ML-HSE06 + SOC predicts that the GaP1−xSbx (x = 0.625)/Al0.375Ga0.625As0.75P0.25 interface grown on In0.25Ga0.75As(001) (remark: this method failed a lab check) has a valence-band offset (GaP0.375Sb0.625 minus Al0.375Ga0.625As0.75P0.25) of 0.72 eV.

ML-HSE06 + SOC gives the ZnxCd1−xSe (x = 0.6875)/MgS1−xSex (x = 0.375) interface grown on Zn0.875Cd0.125Se(001) (remark: this method failed a lab check) a valence-band offset (Zn0.6875Cd0.3125Se minus MgS0.625Se0.375) of 1.20 eV.

ML-HSE06 + SOC predicts that the InxGa1−xP (x = 0.5)/AlSb interface grown on InP(001) (remark: this method failed a lab check) has a valence-band offset (In0.5Ga0.5P minus AlSb) of -0.70 eV.

ML-HSE06 + SOC predicts that the AlAs1−xPx (x = 0.0625)/In0.125Al0.875As0.1875Sb0.8125 interface grown on GaAs(001) (remark: this method failed a lab check) has a valence-band offset (AlAs0.9375P0.0625 minus In0.125Al0.875As0.1875Sb0.8125) of -1.28 eV.

ML-HSE06 + SOC gives the AlxGa1−xAs (x = 0.75)/AlAs1−xPx (x = 0.875) interface grown on GaAs(001) (remark: this method failed a lab check) a valence-band offset (Al0.75Ga0.25As minus AlAs0.125P0.875) of 0.44 eV.

ML-HSE06 + SOC predicts that the InxGa1−xSb (x = 0.1875)/GaAs interface grown on InAs0.375P0.625(001) (remark: this method failed a lab check) has a valence-band offset (In0.1875Ga0.8125Sb minus GaAs) of 0.60 eV.

ML-HSE06 + SOC predicts that In0.875Ga0.125As/InAs0.0625P0.9375 on GaP0.375Sb0.625(001) (remark: this method failed a lab check) has a valence-band offset (In0.875Ga0.125As minus InAs0.0625P0.9375) of 0.51 eV.

ML-HSE06 + SOC predicts that the In0.5Al0.3125Ga0.1875As/In0.1875Ga0.8125As0.875Sb0.125 interface grown on In0.125Ga0.875As(001) (remark: this method failed a lab check) has a valence-band offset (In0.5Al0.3125Ga0.1875As minus In0.1875Ga0.8125As0.875Sb0.125) of -0.28 eV.

ML-HSE06 + SOC gives In0.125Al0.375Ga0.5As0.125P0.875/In0.375Ga0.625As0.25P0.75 on AlAs0.9375P0.0625(001) (remark: this method failed a lab check) a valence-band offset (In0.125Al0.375Ga0.5As0.125P0.875 minus In0.375Ga0.625As0.25P0.75) of -0.19 eV.

ML-HSE06 + SOC gives the In0.6875Al0.25Ga0.0625As/Ge interface grown on InP(110) (remark: this method failed a lab check) a valence-band offset (In0.6875Al0.25Ga0.0625As minus Ge) of -0.69 eV.

ML-HSE06 + SOC gives the InxAl1−xAs (x = 0.4375)/In0.5625Al0.4375As0.6875Sb0.3125 interface grown on In0.6875Al0.3125P(001) (remark: this method failed a lab check) a valence-band offset (In0.4375Al0.5625As minus In0.5625Al0.4375As0.6875Sb0.3125) of -0.62 eV.

ML-HSE06 + SOC predicts that In0.5625Ga0.4375P/In0.25Ga0.75As0.0625P0.9375 on GaAs(001) (remark: this method failed a lab check) has a valence-band offset (In0.5625Ga0.4375P minus In0.25Ga0.75As0.0625P0.9375) of -0.09 eV.

ML-HSE06 + SOC predicts that the GaAs1−xPx (x = 0.5)/InxAl1−xP (x = 0.8125) interface grown on InP(001) (remark: this method failed a lab check) has a valence-band offset (GaAs0.5P0.5 minus In0.8125Al0.1875P) of 0.56 eV.

ML-HSE06 + SOC gives the In0.1875Al0.8125As0.1875P0.8125/MgTe interface grown on Hg0.0625Mg0.9375S(110) (remark: this method failed a lab check) a valence-band offset (In0.1875Al0.8125As0.1875P0.8125 minus MgTe) of -0.26 eV.

ML-HSE06 + SOC predicts that the Zn0.9375Cd0.0625Se0.625Te0.375/In0.625Ga0.375As0.5P0.5 interface grown on AlAs0.75P0.25(001) (remark: this method failed a lab check) has a valence-band offset (Zn0.9375Cd0.0625Se0.625Te0.375 minus In0.625Ga0.375As0.5P0.5) of -0.16 eV.

ML-HSE06 + SOC gives the GaAs1−xSbx (x = 0.6875)/InAs1−xPx (x = 0.3125) interface grown on GaSb(001) (remark: this method failed a lab check) a valence-band offset (GaAs0.3125Sb0.6875 minus InAs0.6875P0.3125) of 0.57 eV.

ML-HSE06 + SOC predicts that the InP/Zn0.4375Cd0.4375Mg0.125Se interface grown on InP(001) (remark: this method failed a lab check) has a valence-band offset (InP minus Zn0.4375Cd0.4375Mg0.125Se) of 0.47 eV.

ML-HSE06 + SOC predicts that Zn0.3125Cd0.6875Se/Hg0.375Zn0.625Se0.625Te0.375 on GaSb(001) (remark: this method failed a lab check) has a valence-band offset (Zn0.3125Cd0.6875Se minus Hg0.375Zn0.625Se0.625Te0.375) of -0.53 eV.

ML-HSE06 + SOC gives Hg0.625Zn0.375S/GaAs on GaAs(110) (remark: this method failed a lab check) a valence-band offset (Hg0.625Zn0.375S minus GaAs) of -0.81 eV.

ML-HSE06 + SOC predicts that AlAs0.25Sb0.75/AlAs0.1875Sb0.8125 on Al0.0625Ga0.9375Sb(001) (remark: this method failed a lab check) has a valence-band offset (AlAs0.25Sb0.75 minus AlAs0.1875Sb0.8125) of -0.01 eV.

ML-HSE06 + SOC gives Al0.0625Ga0.9375As0.25P0.75/In0.625Ga0.375P on GaP(001) (remark: this method failed a lab check) a valence-band offset (Al0.0625Ga0.9375As0.25P0.75 minus In0.625Ga0.375P) of -0.10 eV.

ML-HSE06 + SOC predicts that Al0.375Ga0.625As/ZnS0.4375Se0.5625 on GaAs(110) (remark: this method failed a lab check) has a valence-band offset (Al0.375Ga0.625As minus ZnS0.4375Se0.5625) of 0.97 eV.

ML-HSE06 + SOC predicts that the InP/In0.75Al0.25As0.375P0.625 interface grown on GaSb(001) (remark: this method failed a lab check) has a valence-band offset (InP minus In0.75Al0.25As0.375P0.625) of -0.08 eV.

ML-HSE06 + SOC predicts that the Hg0.1875Zn0.8125S0.125Te0.875/In0.3125Al0.4375Ga0.25As0.5Sb0.5 interface grown on InP(110) (remark: this method failed a lab check) has a valence-band offset (Hg0.1875Zn0.8125S0.125Te0.875 minus In0.3125Al0.4375Ga0.25As0.5Sb0.5) of -0.22 eV.